Approximate values from a learned model for possibly hypothetical materials (not simulated directly):

[ML-r2SCAN+rVV10 with HSE06 band edges] Fm-3m NaCl(100) on Cmc21 Mg2PN3(100): conduction offset (film less substrate) = -1.39 eV
[ML-r2SCAN] MgIrNbO6 [P42nm, tetragonal], calculated at 300 K: median free path (heat carriers) = 45 nm
[ML-r2SCAN] Y6Ti2Zn3Ge12 [P4/mbm, tetragonal]: resistivity times mean free path = 30.3 ×10⁻¹⁶ Ω m²
[ML-r2SCAN+rVV10 shifted to the HSE06 gap] SnBr2 [R-3m]: birefringence at 589 nm = 0.135
[ML-r2SCAN+rVV10 shifted to the HSE06 gap] C7H4Al3 [C2/c, monoclinic]: predicted onset above band gap = 0.216 eV
[ML-r2SCAN] GaTa2Sb2S8 [Imm2]: universal anisotropy index = 1.52
[ML-r2SCAN] Ir4PtCu2 [R3m]: plasmonic quality −ε1/ε2 at 633 nm = 0.70
[ML-r2SCAN] Sc4PdF2(10-11) surface [R-3m, rhombohedral]: tensile surface stress averaged over directions = 0.57 N/m